Output of a DFT surrogate for known or invented materials (not calculations)

Q: What does ML-DFT-r2SCAN give for Y₂TiRu₃ (P4/mmm)?
A: The absorption of a small sphere in water (700 to 1350 nm) is 6.99 μm²/μm³.